Predictions of a model fitted to DFT for possibly hypothetical materials (not first-principles results):

Task: estimate the ML-r²SCAN+rVV10 result for CrLi2Se4 in I-42m.
Answer: electron effective mass 1.45 m_e

Q: What does an ML model of the study of adsorption in HSE06 (starting from r²SCAN's structures) give for the (111) surface of Ni17AgSn4Se4 in P4mm?
A: The adsorption energy of OH by HSE06 is -0.04 eV.

Task: estimate the ML-DFT (r2SCAN) result for a neutral nitrogen-site vacancy in Ba4P6N12S in I-43m (at the N-rich extreme).
Answer: formation energy 3.32 eV

Task: estimate the ML-r²SCAN and r²SCAN+rVV10 result for ZnCaS2 in Pna21.
Answer: electronic permittivity 4.43

Task: estimate the ML-DFT (r2SCAN) result for the (100) surface of Sc5Pt2Bi in I4/mcm.
Answer: surface energy 1.12 J/m2

Task: estimate the ML-r²SCAN+rVV10 result for Pd2La6As in R-3m.
Answer: plasma frequency 2.13 eV

Q: What does ML-HSE06 + SOC give for the GaSb/InAlAs (25% In) heterojunction, (001) orientation, at the in-plane lattice constant of GaSb (remark: this method failed a lab check)?
A: The hole barrier from the first layer into the second is 0.74 eV.

Task: estimate the ML-DFT (r2SCAN) result for Ga4HfAg3 in I4/mmm.
Answer: estimated band gap 0.00 eV